A fitted model's guesses for possibly hypothetical materials (not first-principles results)

ML-DFT-r2SCAN predicts that ThW₆Te₈ (R-3) has a B0 of 75 GPa.

ML-r2SCAN and HSE06 gives RbMoO(PO₄)Cl (P4/nmm) a high-frequency dielectric constant of 2.82.

ML-DFT-r2SCAN gives amorphous Te64Ge36 oxide (remark: a learned potential made the glass) a static relative permittivity of 15.2.

ML-r2SCAN with HSE06's shift gives amorphous Lu89Al11 oxynitride with 50% N (remark: a learned potential made the glass; this method failed a lab check) a predicted Tauc-plot optical bandgap of 3.14 eV.

ML-DFT-r2SCAN gives As₂S₃ (P6₃) (remark: without LO-TO splitting) a highest Γ-point phonon frequency of 402 cm^-1.

ML-DFT-HSE06 predicts that MgCdFeF₇ (P2₁/c) has a predicted bandgap energy of 5.10 eV.

ML-DFT-r2SCAN predicts that Na₃AsSe₄ (I-43m) has an ε∞ (r2SCAN) of 5.29.

ML-DFT-r2SCAN gives P₂Te₂O₉ (Cc) an αV/3 at room temperature of 9.2 ppm/K.

ML-DFT-r2SCAN predicts that IrSr on amorphous HfO2 (remark: a learned potential made the glass) has an unrelaxed W_sep of 2.42 J/m².

ML-r2SCAN+rVV10 with HSE06 band edges predicts that R3m GeTe(11-20) on I-4 Cu2ZnSnS4(100) has a barrier height for holes going from GeTe to Cu₂ZnSnS₄ of 0.85 eV.

ML-r2SCAN+rVV10 predicts that K(110) on Hf-ended SrHfO3(010) (orthorhombic perovskite structure) (remark: this method failed a lab check) has an ideal work of separation of 0.71 J/m².

ML-DFT-r2SCAN predicts that Sc3Au2Al (P4/mmm) has a B0 of 101 GPa.

ML-r2SCAN+rVV10 with HSE06 band edges predicts that a P-3m1 germanium diselenide (0001)/Pm-3m barium stannate (100) stack (remark: this method failed a lab check) has a barrier height ΦBn of 1.48 eV.

ML-HSE06 with spin–orbit coupling predicts that the InGaAs (56.25% In)/aluminum arsenide heterojunction on GaSb(110) (remark: this method failed a lab check) has a barrier height for electrons going from In₀.₅₆₂₅Ga₀.₄₃₇₅As to AlAs of 0.84 eV.

ML-DFT-r2SCAN gives MgZr₆Ti₂Zn₂Ni₉ (Ama2) a Drude plasma energy ħΩ_p of 2.35 eV.

ML-RPBE gives the (111) surface of Ni₇Pt (Fm-3m) a DFT (RPBE) adsorption energy for Cl* of -0.96 eV.

ML-DFT-r2SCAN gives the (100) surface of K₂Na₃Li₂Zn₄P₁₇ (P-43m) a valence band maximum below the vacuum level of 3.87 eV.

ML-r2SCAN+U gives CrSnMoO6 (P42nm) an E_f of -2.10 eV atom⁻¹.

ML-r2SCAN with HSE06 band edges predicts that nitrogen substituting for oxygen (N_{O}) in Y₃LuO₆ (Cmc2₁) (remark: further charges may be stable) has a (0/+1) donor level above the valence band of 1.56 eV.

ML-r2SCAN+rVV10 with HSE06 band edges gives Cmc21 HfGeTe4(010) on Pnna BiNbO4(100) a barrier height for holes going from HfGeTe₄ to BiNbO₄ of 2.86 eV.

ML-r2SCAN+rVV10 predicts that BiSb₂S₅ (Ama2) has an electron effective mass of 0.50 m_e.

ML-DFT-r2SCAN gives the (10-11) surface of LiSbTe₂ (R-3m) a valence band maximum below the vacuum level of 4.60 eV.

ML-DFT-r2SCAN predicts that the (010) surface of Bi₄UNb₁₀TcO₃₆ (P-1) has a surface energy γ of 0.78 J/m².

ML-r2SCAN+rVV10 predicts that Rb6LiAg2Rh3Cl18 (P-3m1) has an electron effective mass of 1.12 m_e.